Machine-learning estimates:

Calculations on VGe (P213) with ML-r2SCAN meta-GGA yield an isotopically pure average lattice thermal conductivity at 300 K (r2SCAN, BTE) of 9.0 W/(m K).

Calculations on AgGaGeSe4 (Cm) with ML-r2SCAN meta-GGA yield an isotopically pure average lattice thermal conductivity at 300 K (r2SCAN, BTE) of 1.30 W/(m K).

With ML-r2SCAN meta-GGA, we obtain for Cu3Zn17O20 (Pmm2) (temperature: 300) an isotopically pure average lattice thermal conductivity at 300 K (r2SCAN, BTE) of 13.0 W/(m K).

Calculations on NaGdSe2 (R-3m) (at a temperature of 300 K) with ML-r2SCAN+rVV10 yield an isotopically pure lattice thermal conductivity of 3.9 W/(m K).

With ML-r2SCAN meta-GGA, we obtain for SrLiYO3 (Pmm2) (temperature: 300) an isotopically pure average lattice thermal conductivity at 300 K (r2SCAN, BTE) of 5.0 W/(m K).

Calculations on Y3O2(SO3)2Cl (Pnma) (at 300 K) with ML-r2SCAN meta-GGA yield an isotopically pure lattice thermal conductivity of 1.77 W/(m K).

With ML-r2SCAN+rVV10, we obtain for RbK2Ag3As2 (R-3m) an isotopically pure average lattice thermal conductivity at 300 K (r2SCAN, BTE) of 1.07 W/(m K).

With ML-r2SCAN+rVV10, we obtain for TlAsS2O8 (R-3) (at a temperature of 300 K) an isotopically pure lattice thermal conductivity of 1.00 W/(m K).

With ML-r2SCAN meta-GGA, we obtain for Zr3Pt3Sb4 (I-43d) (at 300 K) an isotopically pure lattice thermal conductivity of 2.26 W/(m K).

Calculations on Sr39CaLaCu15O64 (P1) (at a temperature of 300 K) with ML-r2SCAN+U yield an isotopically pure lattice thermal conductivity of 2.78 W/(m K).

With ML-r2SCAN meta-GGA, we obtain for Ta2FeNiSn2 (I-42d) (at a temperature of 300 K) an isotopically pure lattice thermal conductivity of 15.4 W/(m K).

Calculations on AgB3O5 (P-62c) (at a temperature of 300 K) with ML-r2SCAN meta-GGA yield an isotopically pure lattice thermal conductivity of 2.77 W/(m K).

Calculations on LiCdAs (F-43m) (at a temperature of 300 K) with ML-r2SCAN meta-GGA yield an isotopically pure lattice thermal conductivity of 5.1 W/(m K).

With ML-r2SCAN+rVV10, we obtain for Ba6SbAs2P (P21/c) (temperature: 300) an isotopically pure average lattice thermal conductivity at 300 K (r2SCAN, BTE) of 0.65 W/(m K).

Calculations on Li4Ag2TaVS8 (P-4m2) (temperature: 300) with ML-r2SCAN meta-GGA yield an isotopically pure average lattice thermal conductivity at 300 K (r2SCAN, BTE) of 1.87 W/(m K).

With ML-r2SCAN meta-GGA, we obtain for K3BiSe4 (Pnma) (at a temperature of 300 K) an isotopically pure lattice thermal conductivity of 0.38 W/(m K).

With ML-r2SCAN meta-GGA, we obtain for Ba4Ta2O9 (P321) (temperature: 300) an isotopically pure average lattice thermal conductivity at 300 K (r2SCAN, BTE) of 1.27 W/(m K).

Calculations on Lu11O15P (P1) with ML-r2SCAN meta-GGA yield an isotopically pure average lattice thermal conductivity at 300 K (r2SCAN, BTE) of 5.6 W/(m K).

Calculations on Ba4Ce2CoSnTe6 (I4/mcm) (at a temperature of 300 K) with ML-r2SCAN meta-GGA yield an isotopically pure lattice thermal conductivity of 1.29 W/(m K).

Calculations on Zn6Ga4TeS11 (C2) with ML-r2SCAN+rVV10 yield an isotopically pure average lattice thermal conductivity at 300 K (r2SCAN, BTE) of 11.2 W/(m K).

Calculations on Ag2CdSnSe3S (Cm) (at 300 K) with ML-r2SCAN+rVV10 yield an isotopically pure lattice thermal conductivity of 0.49 W/(m K).

With ML-r2SCAN meta-GGA, we obtain for Th3MnCu2SnTe4S (P3m1) (at a temperature of 300 K) an isotopically pure lattice thermal conductivity of 2.07 W/(m K).

Calculations on ScCu3S3 (P-31m) (at a temperature of 300 K) with ML-r2SCAN meta-GGA yield an isotopically pure lattice thermal conductivity of 1.51 W/(m K).

Calculations on BaNi2O3 (I41/amd) (at a temperature of 300 K) with ML-r2SCAN meta-GGA yield an isotopically pure lattice thermal conductivity of 4.0 W/(m K).

With ML-r2SCAN meta-GGA, we obtain for LiSbO3 (lithium metaantimonate) (C2/m) an isotopically pure average lattice thermal conductivity at 300 K (r2SCAN, BTE) of 7.9 W/(m K).

Calculations on Li2InAlTe4 (I-4) with ML-r2SCAN+rVV10 yield an isotopically pure average lattice thermal conductivity at 300 K (r2SCAN, BTE) of 4.8 W/(m K).

With ML-r2SCAN meta-GGA, we obtain for Sr3CeS7 (Imm2) (temperature: 300) an isotopically pure average lattice thermal conductivity at 300 K (r2SCAN, BTE) of 2.24 W/(m K).

Calculations on Tl2CF2 (R-3m) (at a temperature of 300 K) with ML-r2SCAN+rVV10 yield an isotopically pure lattice thermal conductivity of 1.43 W/(m K).

With ML-r2SCAN meta-GGA, we obtain for CuZn2InS4 (I-42m) (temperature: 300) an isotopically pure average lattice thermal conductivity at 300 K (r2SCAN, BTE) of 14.7 W/(m K).

Calculations on ordered CdSe0.5S0.5 (Pna21) with ML-r2SCAN meta-GGA yield an isotopically pure average lattice thermal conductivity at 300 K (r2SCAN, BTE) of 6.2 W/(m K).

Calculations on LiInMo3O8 (P-1) (at 300 K) with ML-r2SCAN+U yield an isotopically pure lattice thermal conductivity of 11.9 W/(m K).

Calculations on TiAlV6O14 (Fmmm) (at a temperature of 300 K) with ML-r2SCAN+U yield an isotopically pure lattice thermal conductivity of 11.3 W/(m K).